Estimates, from a fitted model

# ML-estimated energy gap [eV]; ML-estimated static dielectric constant; ML-estimated enthalpy of formation [eV/atom]; ML-estimated total thermal conductivity [W/(m K)]
Ni₀.₉₂Co₀.₀₈I₂ (nickel cobalt iodide) is 2.17 6.9 -0.33 1.76
Be₃BrPSe₄ is 2.75 8.6 -0.72 2.77
Ga₀.₈₇In₀.₁₃Se (gallium indium selenide) is 1.95 10.3 -0.78 5.8
Mg₃Sb₀.₁₂Bi₁.₈₈ is 0.16 31.7 -0.33 1.23
Bi₂Se₂.₆₇S₀.₃₃ is 0.40 89 -0.30 0.85
CuGa0.96Y0.04Se2 is 1.69 10.6 -0.61 3.71
Y₀.₉₄Ho₀.₀₆MnO₃ (yttrium holmium manganese oxide) (P6₃cm) is 1.36 16.6 -3.0 3.96
MnO₆RbTe₂ is 2.98 13.9 -1.6 1.26
Tl4Pb0.9Sn0.1Te3 is 0.21 75 -0.30 0.498
SrGdCuO₃ (strontium gadolinium copper oxide) is 3.42 13.3 -2.8 2.41
Cs6Ti2Zn9S16 is 2.40 9.7 -1.3 0.91
RbTmSe₂ (rubidium thulium selenide) is 3.19 10.6 -2.0 2.29
As₂Mg₉P₄ is 1.54 13.7 -0.8 3.39
AgYS2 is 2.59 14.1 -1.6 1.17
Cs2K2Na2LaCl9 is 6.65 6.6 -2.3 0.58
GaMnVO5 is 1.92 13.8 -2.3 2.78
AgPS is 1.51 11.4 -0.20 1.03
LiCoC4O4 is 4.08 3.50 -0.9 4.98
Al0.54In0.46As is 1.64 12.2 -0.45 7.7
Cu6Ge3S18Sc4Sr3 is 2.03 13.6 -1.3 1.01
Tl₄PbO₆ (thallium lead oxide) is 1.73 22.4 -0.8 1.55
Sb₀.₄Bi₀.₆TeI (Pnma) is 0.71 40.6 -0.24 0.62
MgSnO3 is 4.58 10.3 -2.4 11.5
Li₀.₈GaAg₀.₂S₂ (lithium gallium silver sulfide) is 3.39 8.2 -1.1 2.48